# Neural-network predictions for real and hypothetical materials

Q: What does ML-r²SCAN give for Ga1 Ge1 Ni2 in Pmm2, #25?
A: The plasma frequency is 5.9 eV.

Q: What does ML-r²SCAN+rVV10 give for a film of BaF2(111) on SrGeTeO6(11-22) (remark: this method failed a lab check)?
A: The work of separation is 0.8 J/m².

Q: What does ML-HSE06+SOC give for the Hg0.6875Zn0.3125S0.6875Te0.3125/In0.5625Al0.125Ga0.3125As heterojunction, strained to GaAs (110) (remark: this method failed a lab check)?
A: The hole barrier from the first layer into the second is -0.2 eV.

Task: estimate the ML-HSE result for RbSeO2F in P21/m.
Answer: predicted band gap 4.8 eV

Q: What does ML-HSE give for Pt on Al's site in AlN in Fm-3m (remark: further charges may be stable)?
A: The transition level above valence band (0/-1) is 2.8 eV.

Q: What does ML-r²SCAN give for Sb4 Ti3 in Pm-3m, #221?
A: The bulk modulus is 85 GPa.

Task: estimate the ML-r²SCAN result for amorphous 51In2O3–49Y2O3 (mol%) (remark: a learned potential made the glass).
Answer: static dielectric constant 17

Q: What does ML-r²SCAN give for Hf48Al7ZnPd8 in P-1?
A: The predicted band gap is 0.0 eV.